# Values estimated by a neural network for real and hypothetical materials (not simulated directly)

With ML-r2SCAN+rVV10, we obtain for a cobalt(0001) coating on hafnium germanate (112) (remark: this method failed a lab check) a W_sep of 1.91 J m⁻².
Calculations on a scandium trialuminide (111) coating on yttrium tantalate (010) with ML-r2SCAN+rVV10 (remark: this method failed a lab check) yield a W_sep of 0.77 J m⁻².
With ML-r2SCAN+rVV10, we obtain for a scandium(0001) coating on α-cristobalite-structured silica(101) (remark: this method failed a lab check) a W_sep of 0.73 J m⁻².
With ML-r2SCAN+rVV10, we obtain for Ti(0001) on Ti-ended Ti2SnC(0001) (211 MAX structure) (remark: this method failed a lab check) a W_sep of 4.37 J m⁻².
Calculations on Be(0001) on In2O3(0001) (corundum structure) with ML-r2SCAN+rVV10 (remark: this method failed a lab check) yield a W_sep of 1.41 J m⁻².
Calculations on Tl(0001) on TaB(111) (CrB structure) with ML-r2SCAN+rVV10 (remark: this method failed a lab check) yield a W_sep of 1.68 J m⁻².
With ML-r2SCAN+rVV10, we obtain for a tungsten(110) coating on lithium tantalate (11−20) (remark: this method failed a lab check) a W_sep of 2.21 J m⁻².
With ML-r2SCAN+rVV10, we obtain for a palladium(001) coating on Sc-terminated scandium diboride (0001) (remark: this method failed a lab check) a W_sep of 5.13 J m⁻².
Calculations on W(110) on O-ended PtCoO2(0001) (delafossite structure) with ML-r2SCAN+rVV10 (remark: this method failed a lab check) yield a W_sep of 4.54 J m⁻².
With ML-r2SCAN+rVV10, we obtain for a CuZn(110) coating on β-silicon nitride-structured silicon nitride (10−10) (remark: this method failed a lab check) a W_sep of 1.91 J m⁻².
With ML-r2SCAN+rVV10, we obtain for a copper(111) coating on yttrium fluoride (111) (remark: this method failed a lab check) a W_sep of 0.54 J m⁻².
With ML-r2SCAN+rVV10, we obtain for a lead(001) coating on Sr-terminated strontium hafnate (101) (remark: this method failed a lab check) a W_sep of 0.53 J m⁻².
Calculations on an iridium(111) coating on corundum-structured indium oxide (11−20) with ML-r2SCAN+rVV10 (remark: this method failed a lab check) yield a W_sep of 1.85 J m⁻².
With ML-r2SCAN+rVV10, we obtain for a palladium(001) coating on BaO-terminated barium titanate (001) (remark: this method failed a lab check) a W_sep of 0.96 J m⁻².
Calculations on a silver(001) coating on magnesium tungstate (−111) with ML-r2SCAN+rVV10 (remark: this method failed a lab check) yield a W_sep of 0.59 J m⁻².
Calculations on AgMg(110) on Ni2B(101) (CuAl2 structure) with ML-r2SCAN+rVV10 (remark: this method failed a lab check) yield a W_sep of 2.97 J m⁻².
With ML-r2SCAN+rVV10, we obtain for a rhodium(001) coating on indium tantalate (010) (remark: this method failed a lab check) a W_sep of 1.73 J m⁻².
Calculations on a tin(100) coating on thorium dioxide (111) with ML-r2SCAN+rVV10 (remark: this method failed a lab check) yield a W_sep of 0.55 J m⁻².
Calculations on a vanadium(110) coating on Sc-terminated scandium diboride (0001) with ML-r2SCAN+rVV10 (remark: this method failed a lab check) yield a W_sep of 3.67 J m⁻².
Calculations on Sr(111) on V2C(111) (ζ-Fe2N structure) with ML-r2SCAN+rVV10 (remark: this method failed a lab check) yield a W_sep of 1.88 J m⁻².
With ML-r2SCAN+rVV10, we obtain for a ruthenium aluminide (110) coating on zirconium disilicide (111) (remark: this method failed a lab check) a W_sep of 3.54 J m⁻².
Calculations on a lead(111) coating on Ta-terminated tantalum diboride (0001) with ML-r2SCAN+rVV10 (remark: this method failed a lab check) yield a W_sep of 2.72 J m⁻².
With ML-r2SCAN+rVV10, we obtain for Ni(001) on B-ended AlB2(0001) (aluminium diboride structure) (remark: this method failed a lab check) a W_sep of 4.74 J m⁻².
Calculations on a nickel(001) coating on dimolybdenum carbide (101) with ML-r2SCAN+rVV10 (remark: this method failed a lab check) yield a W_sep of 4.32 J m⁻².
Calculations on a zinc(0001) coating on beryllium aluminate (101) with ML-r2SCAN+rVV10 (remark: this method failed a lab check) yield a W_sep of 0.75 J m⁻².
With ML-r2SCAN+rVV10, we obtain for an antimony(0001) coating on zirconium carbide (110) (remark: this method failed a lab check) a W_sep of 2.11 J m⁻².
With ML-r2SCAN+rVV10, we obtain for a silver(111) coating on potassium tantalate (110) (remark: this method failed a lab check) a W_sep of 0.58 J m⁻².
With ML-r2SCAN+rVV10, we obtain for CuZn(110) on LaOBr(001) (matlockite structure) (remark: this method failed a lab check) a W_sep of 0.27 J m⁻².
Calculations on an AgMg(110) coating on lanthanum oxybromide (001) with ML-r2SCAN+rVV10 (remark: this method failed a lab check) yield a W_sep of 0.25 J m⁻².
With ML-r2SCAN+rVV10, we obtain for a magnesium(0001) coating on nickel disilicide (111) (remark: this method failed a lab check) a W_sep of 1.77 J m⁻².
Calculations on a Pt3Sn(111) coating on TiO2-terminated barium titanate (001) with ML-r2SCAN+rVV10 (remark: this method failed a lab check) yield a W_sep of 1.20 J m⁻².
With ML-r2SCAN+rVV10, we obtain for a rhodium(001) coating on cobalt monosilicide (001) (remark: this method failed a lab check) a W_sep of 4.76 J m⁻².